Approximate values from a learned model for materials that may not exist (not simulated directly)

Pa3Al2Ge2 (Immm)
functional: ML-DFT (r2SCAN)
electrical resistivity at 300 K: 66 μΩ cm

SrTl₃SnRu₃ (No. 8)
functional: ML-DFT (PBEsol)
electrical resistivity at 300 K: 92 μΩ cm

Zr₃TiNbBeB₉ (No. 156)
functional: ML-DFT (r2SCAN)
electrical resistivity at 300 K: 8.3 μΩ cm

BaBi₂Te₃ (No. 164)
functional: ML-DFT (r2SCAN)
electrical resistivity at 300 K: 109 μΩ cm

LiHf3N4 (Pm-3m)
functional: ML-DFT (r2SCAN)
electrical resistivity at 300 K: 16.2 μΩ cm

YAl (Cmcm)
functional: ML-DFT (r2SCAN)
electrical resistivity at 300 K: 37.7 μΩ cm

HoFeC2 (Amm2)
functional: ML-DFT (r2SCAN)
electrical resistivity at 300 K: 75 μΩ cm

AlInGaAg9 (P4/mmm)
functional: ML-DFT (r2SCAN)
electrical resistivity at 300 K: 6.7 μΩ cm